ML estimates for possibly hypothetical materials:

When TlSb2O6 (P-31m, trigonal) is calculated with ML-r2SCAN meta-GGA, the enthalpy of formation is -1.3 eV/atom.
We ran ML-r2SCAN meta-GGA on the (201) surface of Ni5Si4 (P2_1/m, monoclinic) and found that its vacuum work function is 4.8 eV.